Estimates from a network trained on simulations for real and hypothetical materials (not calculations)

ML-r2SCAN+rVV10 run on film of orthorhombic BaCu2S2(001) on fcc Cu(111), fit 4 (remark: this method failed a lab check) finished: work of separation = 2.05 J/m²
ML-DFT-r2SCAN run on Ca3V2O8 (tricalcium divanadate) in R-3m finished: bulk modulus = 105 GPa
ML-HSE06 + SOC run on Ge/GaAsP (P content 43.75%), (110) orientation, at the in-plane lattice constant of GaAs (remark: this method failed a lab check) finished: electron barrier from the first layer into the second = 0.17 eV
ML-r2SCAN, quasi-harmonic to first order run on Sr8LiMn2Ge7 in Pm finished: mean linear thermal expansion at 300 K by r2SCAN = 16.2 10⁻⁶/K
an ML model of a dielectric-dependent hybrid + SOC run on BaHf0.75Ti0.25O3/BiLuO3, (001) orientation, at the in-plane lattice constant of KTaO3 (remark: this method failed a lab check) finished: hole barrier from the first layer into the second = -1.36 eV
ML-DFT-PBEsol run on ZrPd6Tl in P4/mmm finished: resistivity at 300 K = 13.6 μΩ cm
ML-HSE06 + SOC run on InAsP (P content 93.75%)/AlPSb (Sb content 37.5%), (001) orientation, at the in-plane lattice constant of In0.8125Al0.1875P (remark: this method failed a lab check) finished: hole barrier from the first layer into the second = -0.25 eV
ML-DFT-r2SCAN run on NiGa3P4 in I-42m finished: shear modulus = 40.0 GPa
ML-DFT-r2SCAN run on SrLaIr5P2 in P4/mmm finished: shear modulus = 74 GPa
ML-DFT-r2SCAN run on HgInSbSe in R3m, neutral Se vacancy, Se-rich finished: defect formation energy = 1.93 eV
ML-DFT-r2SCAN run on Zn2Nb2Te5 in P1 finished: resistivity at 300 K = 158 μΩ cm
ML-DFT-r2SCAN run on amorphous Se65Al35 oxynitride with 13% N (remark: a learned potential made the glass) finished: formation energy = -1.91 eV/atom
ML-r2SCAN with HSE06 band edges run on TiAl on F-terminated diamond(110) (remark: this method failed a lab check) finished: electron barrier = 0.98 eV
ML-DFT-r2SCAN run on C10H11NO3S in P-1 finished: hole mass = 9.7 m_e
ML-DFT-r2SCAN run on BaTeF6 in P-1, at 300 K finished: isotopically pure lattice thermal conductivity = 1.06 W/(m K)
ML-r2SCAN+rVV10 run on CsScZnSe3 in Cmcm, at 300 K finished: isotopically pure lattice thermal conductivity = 1.92 W/(m K)
ML-r2SCAN+rVV10 run on Mo3SeF7 in P3m1 finished: mean electron mass = 1.64 electron masses
ML-DFT-r2SCAN run on amorphous Al80Si12Ti8 oxide (remark: a learned potential made the glass) finished: formation energy = -3.10 eV/atom
ML-r2SCAN with HSE06's shift run on melt-quenched amorphous La25.2Hf8.7Mg5.5O60.6 (remark: a learned potential made the glass; this method failed a lab check) finished: estimated Tauc gap = 5.19 eV
ML-DFT-r2SCAN run on P (elemental phosphorus) in P63/mmc, dilute Ge impurity finished: heat of solution from its element = 0.49 eV
ML-DFT-r2SCAN run on LaY4Rh3Se8 in P21/c finished: plasma frequency = 1.71 eV
ML-r2SCAN+rVV10 with HSE06 band edges run on tetragonal Cu2HgGeS4(001)/cubic Cu3TaS4(100) finished: valence offset (film less substrate) = 0.63 eV
an ML model of the study of adsorption in HSE06+D4 (starting from r2SCAN's structures) run on BaCdO2 (0 1 1) in Pnma finished: adsorption energy of H by HSE06+D4 = -0.54 eV
ML-DFT-r2SCAN run on Sr2LaHfO6 in P4/m finished: estimated band gap = 0.00 eV
ML-r2SCAN+rVV10 with HSE06 band edges run on P63/mmc Ta2AlC(0001) on R-3m CuAlO2(01-12) (remark: this method failed a lab check) finished: electron barrier = 1.51 eV
ML-r2SCAN+rVV10 run on Pt2Cu2Zn3Ge in R-3m finished: bulk modulus = 162 GPa
ML-DFT-r2SCAN run on Mg25Ta42Tc7PtRh in Pnnm finished: shear modulus = 57 GPa
ML-r2SCAN+rVV10 run on melt-quenched amorphous Si–Al–B–O–N (25 at.% Si, 10.5 at.% Al, 4.8 at.% B, 32.8 at.% O and 26.8 at.% N) (remark: a learned potential made the glass) finished: formation energy = -2.04 eV/atom
ML-r2SCAN with HSE06 band edges run on wurtz-stannite Cu2CdSiSe4, H interstitial, in the growth that favours it most (remark: further charges may be stable) finished: formation energy with Fermi level in mid gap = 1.83 eV
ML-r2SCAN+rVV10 run on Os(0001) on B-ended Ta2B(001) (CuAl2 structure) (remark: this method failed a lab check) finished: work of separation = 5.55 J/m²
ML-DFT-r2SCAN run on Ag2BeGeS4 in Pmn21 finished: hole mass = 0.92 m_e
ML-DFT-HSE06 run on BaZnPF (1 0 1) in P4/nmm, from the bulk band edges finished: ionization potential = 3.88 eV